Surrogate-model predictions

{"compound": "wurtzite GaN", "system": "interstitial Be paired with F substituting for N at nearest-neighbour distance", "method": "ML-predicted HSE06", "remark": "shallow levels aren't counted", "position of the +4/+2 level above the VBM [eV]": 1.43}
{"compound": "rutile GeO2", "space_group": "P42/mnm", "system": "barium in place of one germanium atom paired with a vacant oxygen site", "method": "ML-HSE06", "binding energy with the Fermi level at the conduction band's bottom [eV]": 1.48}
{"compound": "zinc-blende GaSb", "system": "P on the Ga site beside a C atom occupying a Ga site", "method": "ML-estimated HSE06", "binding energy (positive if they attract) (C_Ga(-1) + P_Ga(0) → C_Ga–P_Ga(-1)) [eV]": 0.47}
{"compound": "2H-WS2", "space_group": "P63/mmc", "system": "complex of yttrium at a tungsten site and a cobalt atom at an interstitial site", "method": "ML-predicted HSE06", "neutral binding energy [eV]": 1.91}
{"compound": "zinc-blende GaAs", "system": "Y on Ga's site next to a vacancy of Ga", "method": "ML-predicted HSE06", "fixed-charge binding energy for Y_Ga(0) + v_Ga(-1) → Y_Ga–v_Ga(-1) [eV]": 0.41}
{"compound": "monoclinic HfO2", "system": "Ni_i-O_i complex", "method": "surrogate HSE06", "remark": "shallow levels aren't counted", "location of ε(+2/+1) above the valence band edge [eV]": 1.81}
{"compound": "Ge", "space_group": "Fd-3m", "system": "Sn hopping via vacancies, diamond-cubic, on Ge's site, paired with a vacancy of Ge, charge +2", "method": "estimated r2SCAN", "diffusion barrier [eV]": 1.31}
{"compound": "wurtzite ZnO", "space_group": "P63mc", "system": "complex of interstitial N and one Li atom in an interstitial position at nearest-neighbour separation", "method": "ML-estimated HSE06", "remark": "shallow levels aren't counted", "energy of the +2/+1 transition above the valence band top [eV]": 0.53}
{"compound": "monoclinic ZrO2", "space_group": "P21/c", "system": "one Sc atom in place of a host Zr atom and one Cl atom in an interstitial position side by side", "method": "ML-estimated HSE06", "remark": "shallow levels aren't counted", "transition level above valence band (0/-1) [eV]": 2.68}
{"compound": "YOF", "space_group": "R-3m", "system": "vacancy-mediated Nb diffusion, rhombohedral, on Y's site, paired with a vacancy of Y, charge -2", "method": "ML-r2SCAN", "hopping barrier for long-range diffusion [eV]": 3.4}
{"compound": "crystalline InGaZnO4, with Ga and Zn ordered in rows", "system": "+1 state of Bi atom at an interstitial site", "method": "ML-estimated HSE06", "energy barrier for diffusion (excluding formation) [eV]": 1.01}
{"compound": "A-type La2O3", "system": "C on La's site next to Sr on La's site", "method": "surrogate HSE06", "remark": "shallow levels aren't counted", "ε(+3/+2) referenced to the valence band edge [eV]": 0.45}
{"compound": "GaP", "space_group": "F-43m", "system": "migration of interstitial Na, zinc-blende, charge +1", "method": "ML-predicted r2SCAN", "energy barrier for diffusion (excluding formation) [eV]": 1.07}
{"compound": "Al2O3", "system": "Ta_i in charge state +3, θ-phase", "method": "estimated HSE06", "migration energy [eV]": 2.05}
{"compound": "low quartz (SiO2)", "system": "Li occupying one Si site adjacent to Zn substituting for Si", "method": "ML-predicted HSE06", "binding energy (positive if they attract) (Li_Si(-2) + Zn_Si(-2) → Li_Si–Zn_Si(-4)) [eV]": -1.75}
{"compound": "bixbyite In2O3", "system": "1NN complex of one Na atom in place of a host In atom with Be on the In sublattice", "method": "ML-estimated HSE06", "pair binding energy at total charge -3 [eV]": -0.51}
{"compound": "TiO2", "space_group": "P42/mnm", "system": "Ge interstitial carrying total charge +2, rutile", "method": "surrogate r2SCAN", "migration barrier [eV]": 0.88}
{"compound": "monoclinic Ga2O3", "system": "Al_Ga-Na_Ga complex", "method": "ML-HSE06", "equilibrium binding energy at the host's own trapped hole's level [eV]": 0.15}
{"compound": "HfZrO4", "space_group": "Pc", "system": "substitutional K on the Hf site adjacent to the O_i defect, an ordered alloy", "method": "ML-HSE06", "binding energy of the complex formed via K_Hf(+1) + O_i(0) → K_Hf–O_i(+1) [eV]": 1.67}
{"compound": "Si2N2O", "space_group": "Cmc21", "system": "nearest-neighbor pair of a Ni atom at an interstitial site and an extra, interstitial Li atom", "method": "ML-estimated HSE06", "remark": "shallow levels aren't counted", "+1/-1 thermodynamic level below the CBM [eV]": 1.88}
{"compound": "diamond", "system": "first-neighbour pair formed by one N atom in place of a host C atom and the K interstitial", "method": "ML-predicted HSE06", "fixed-charge binding energy (q = +2) [eV]": -1.07}
{"compound": "3C-SiC", "system": "Se on C's site next to Te on Si's site", "method": "surrogate HSE06", "Fermi-level-dependent binding energy at the valence band's top [eV]": -2.38}
{"compound": "B3 AlAs", "system": "C on As's site next to In on Al's site", "method": "ML-HSE06", "charge-conserving binding energy for C_As(-1) + In_Al(0) → C_As–In_Al(-1) [eV]": 0.12}
{"compound": "diamond cubic Si", "system": "Zn_Si-Na_i complex", "method": "surrogate HSE06", "complex binding energy for total charge 0 [eV]": 0.75}